Crystal, Space group, System, Functional, Ionisation energy [eV]
Y3ZrO5N(110) surface, Cmc2_1, -, ML-r²SCAN, 4.75
Cs3CoCuReO7(010) surface, P2_1/c, -, ML-r²SCAN, 2.78
YSO(001) surface, Pnma, -, ML-r²SCAN, 5.99
EuPaO4(10-11) surface, R-3m, -, ML-r²SCAN, 5.91
RbBa2Ta3O10(111) surface, P4/mmm, -, ML-r2SCAN+rVV10, 5.36
Zn2TlAsTe2(010) surface, Imm2, -, ML-r2SCAN+rVV10, 5.07
K2HgSnS4, Pmc21, (001) surface, ML-r²SCAN, 5.18
SrMg2As2(10-11) surface, P-3m1, -, ML-r²SCAN, 3.93
MnAsO3(001) surface, C2/m, -, ML-r2SCAN+rVV10, 5.33
Cs2RbPb3Br3Cl6(100) surface, P2_1, -, ML-r2SCAN+rVV10, 6.13
Fr6Pu3MgV2O18, P1, (001) surface, ML-r2SCAN+U, 4.23
Bi2S3, P-31c, (11-22) surface, ML-r2SCAN+D4, 5.69
Rb2LaCeTe4(001) surface, P2/m, -, ML-r²SCAN, 1.79
GaSbYN(10-11) surface, P3m1, -, ML-r²SCAN, 4.06
SbTe2F6(111) surface, P-1, -, ML-r2SCAN+rVV10, 7.44
MgSc2S4, Cm, (11-2) surface, ML-r2SCAN+D4, 6.14